Estimated by a model fitted to DFT

At the estimated r2SCAN+rVV10 level, cubic V3Si(110) on top of tetragonal TiAl(110) shows an ideal work of separation of 3.84 J m⁻².
At the estimated r2SCAN+rVV10 level, α-Ga(111) on top of hexagonal Mn5Ge3(10-10) shows an ideal work of separation of 1.99 J m⁻².
According to estimated r2SCAN+rVV10, monoclinic Pt3Si(110) on top of monoclinic In2Ge2O7(110) (remark: this method failed a lab check: work of separation) has an ideal work of separation of 1.8 J m⁻².
According to estimated r2SCAN+rVV10, cubic InP(111)B on top of rhombohedral Sb2Te3(0001) has an ideal work of separation of 0.41 J m⁻².
According to estimated r2SCAN+rVV10, I4/mcm CuAl2(211) on P63/mmc WSe2(0001) (remark: this method failed a lab check: work of separation) has an ideal work of separation of 0.51 J m⁻².
According to estimated r2SCAN+rVV10, hexagonal LaZn5(11-21) on top of rhombohedral KLaTe2(10-14) (remark: this method failed a lab check: work of separation) has an ideal work of separation of 1 J m⁻².
According to estimated r2SCAN+rVV10, tetragonal YSi2(101) on top of tetragonal CoPt(001) has an ideal work of separation of 4.71 J m⁻².
At the estimated r2SCAN+rVV10 level, the Hf(0001)/anti-anatase-structured Mo2N(100) interface (remark: this method has passed no lab check, and failed one on pairs that react) shows an ideal work of separation of 4.24 J m⁻².
According to estimated r2SCAN+rVV10, tetragonal TiAl(101) on top of trigonal PtSe2(0001) has an ideal work of separation of 1.52 J m⁻².
According to estimated r2SCAN+rVV10, Pm-3m YZn(100) on Pm-3m TiRu(100) has an ideal work of separation of 4.23 J m⁻².
At the estimated r2SCAN+rVV10 level, orthorhombic FeSe2(010) on top of cubic Tl2PtCl6(110) shows an ideal work of separation of 0.63 J m⁻².
According to estimated r2SCAN+rVV10, orthorhombic RbO(001) on top of B1 LiF(100) has an ideal work of separation of 0.16 J m⁻².
At the estimated r2SCAN+rVV10 level, MgCu2-type YNi2(111) on top of cubic ScPd3(111) shows an ideal work of separation of 3.28 J m⁻².
At the estimated r2SCAN+rVV10 level, orthorhombic BaZnOS(011) on top of orthorhombic Bi2O2S(021) shows an ideal work of separation of 1.08 J m⁻².
According to estimated r2SCAN+rVV10, anti-ThCr2Si2-type La2BiO2(103) on top of tetragonal CoPt(101) has an ideal work of separation of 1.77 J m⁻².
According to estimated r2SCAN+rVV10, the Pt(001)/rhenium trioxide-structured ReO3(110) interface (remark: this method has passed no lab check, and failed one on pairs that react) has an ideal work of separation of 0.75 J m⁻².
At the estimated r2SCAN+rVV10 level, Pt3Sn(111) on NaCl(110) (rock salt structure) (remark: this method failed a lab check: a work of adhesion's change between two substrates) shows an ideal work of separation of 0.5 J m⁻².
According to estimated r2SCAN+rVV10, Ce(001) on CaF2(110) (fluorite structure) (remark: this method failed a lab check: a work of adhesion's change between two substrates) has an ideal work of separation of 0.81 J m⁻².
At the estimated r2SCAN+rVV10 level, tetragonal Hf3Si2(100) on top of monoclinic TaON(100) (remark: this method failed a lab check: work of separation) shows an ideal work of separation of 2.61 J m⁻².
At the estimated r2SCAN+rVV10 level, Co2Si-type Ni2Ge(101) on top of hexagonal Co(0001) shows an ideal work of separation of 3.63 J m⁻².
At the estimated r2SCAN+rVV10 level, bcc Cr(110) on top of orthorhombic Ag2BaSnSe4(001) (remark: this method failed a lab check: work of separation) shows an ideal work of separation of 2.1 J m⁻².
At the estimated r2SCAN+rVV10 level, cubic YP(100) on top of trigonal CaMg2Bi2(0001) (remark: this method failed a lab check: work of separation) shows an ideal work of separation of 1.05 J m⁻².
According to estimated r2SCAN+rVV10, Im-3m Fe(100) on P63/mmc MnSb(10-10) has an ideal work of separation of 2.68 J m⁻².
According to estimated r2SCAN+rVV10, Fm-3m CdF2(111) on I4/mmm Na2HgO2(001) has an ideal work of separation of 0.51 J m⁻².